Estimated by a model fitted to DFT

[ML-estimated r²SCAN+rVV10] face-centered cubic Pb(111)/cubic BAs(111)A (remark: this method failed a lab check: work of separation): work of separation = 1.34 J/m²
[ML-estimated r²SCAN+rVV10] hexagonal Co(0001)/CaF2-type NiSi2(111): work of separation = 3.43 J/m²